Estimated by a model fitted to DFT

diamond, Be_C-In_C complex by estimated HSE06 (remark: shallow levels aren't counted) -> +1/0 level, VBM-referenced 0.62 eV
rock-salt TiC, Ti-site Ru with an adjacent Ti vacancy by ML-predicted r2SCAN -> diffusion barrier 5.01 eV
anatase TiO2 (space group I41/amd), complex of Mg on the Ti site and Sn at a Ti site by ML-HSE06 (remark: shallow levels aren't counted) -> transition level for +1/0 relative to the VBM 0.81 eV
monoclinic HfO2, C in place of one O atom next to a Cr interstitial by estimated HSE06 -> binding energy (attraction positive) for C_O(+6) + Cr_i(+2) → C_O–Cr_i(+8) -1.79 eV
monoclinic ZrO2, Ga on Zr's site next to a vacancy of Zr by ML-predicted HSE06 -> binding energy at E_F = the host's own trapped hole's level 1.14 eV
TaN, Sr on Ta moving with a neighbouring V_Ta, WC-type by estimated r2SCAN -> migration energy 4.09 eV
silicon, Sb on Si's site next to interstitial Mn by estimated HSE06 -> binding energy (Fermi level at mid-gap) -0.22 eV
β-Ga2O3, complex of a missing O atom and a Ga interstitial by ML-predicted HSE06 (remark: shallow levels aren't counted) -> +5/+3 level, VBM-referenced 1.47 eV